Surrogate-model predictions

F-43m YNiSb(110) on Fm-3m PbSe(100) / ML-r2SCAN+rVV10 / work of separation: 1.26 J/m²
trigonal ZrTe2(0001)/ε-Ni3N(0001) interface / ML-r2SCAN+rVV10 / work of separation: 1.55 J/m²
Pnma Sr3GeO(100) on R-3c Ba3W2O9(01-12) / ML-r2SCAN+rVV10 / work of separation: 0.84 J/m²
cubic RuSi(100)/cubic LiI(100) interface / ML-r2SCAN+rVV10 / work of separation: 0.69 J/m²
CdI2-type PdTe2(0001)/cubic BaNbO3(100) interface / ML-r2SCAN+rVV10 / work of separation: 1.21 J/m²
tetragonal Sn(110)/tetragonal Ta2B(101) interface / ML-r2SCAN+rVV10 / work of separation: 3.06 J/m²
CrB-type TaB(111)/antifluorite Ir2P(100) interface / ML-r2SCAN+rVV10 / work of separation: 6.04 J/m²
orthorhombic ScSi(111)/cubic MgAg(100) interface / ML-r2SCAN+rVV10 / work of separation: 1.94 J/m²
face-centered cubic Ag(111)/hexagonal ZnO(11-20) interface / ML-r2SCAN+rVV10 (remark: this method failed a lab check: work of separation) / work of separation: 1.12 J/m²
hexagonal Ru(0001)/rhombohedral AgInO2(01-12) interface / ML-r2SCAN+rVV10 (remark: this method failed a lab check: work of separation) / work of separation: 1.94 J/m²
Fm-3m CoSi2(110) on Pnma Ca3SiO(100) / ML-r2SCAN+rVV10 (remark: this method failed a lab check: work of separation) / work of separation: 1.61 J/m²
B1 MgO(100)/rhombohedral KYS2(10-14) interface / ML-r2SCAN+rVV10 / work of separation: 0.43 J/m²
orthorhombic YGe(111)/tetragonal Ti2N(110) interface / ML-r2SCAN+rVV10 / work of separation: 2.66 J/m²
tetragonal Zr5Te4(110)/orthorhombic Ca2Si(001) interface / ML-r2SCAN+rVV10 (remark: this method failed a lab check: work of separation) / work of separation: 1.33 J/m²
tetragonal HfSiS(001)/rhombohedral AlF3(01-12) interface / ML-r2SCAN+rVV10 (remark: this method failed a lab check: work of separation) / work of separation: 0.54 J/m²
cubic CsBr(110)/orthorhombic BaCeO3(001) interface / ML-r2SCAN+rVV10 / work of separation: 0.68 J/m²
Fm-3m PbTe(100) on P63/mmc BaAgP(10-10) / ML-r2SCAN+rVV10 / work of separation: 0.81 J/m²
tetragonal Ta2B(101)/tetragonal PdHg(110) interface / ML-r2SCAN+rVV10 / work of separation: 3.19 J/m²
cubic La(110)/ζ-Fe2N-type W2C(010) interface / ML-r2SCAN+rVV10 / work of separation: 3.91 J/m²
face-centered cubic Ag(111)/cubic SrMg(100) interface / ML-r2SCAN+rVV10 / work of separation: 1.69 J/m²
cubic SrCl2(110)/cubic Rb2Te(110) interface / ML-r2SCAN+rVV10 / work of separation: 0.4 J/m²
α-Ga(001)/cubic InAs(111)A interface / ML-r2SCAN+rVV10 (remark: this method failed a lab check: work of separation) / work of separation: 1.27 J/m²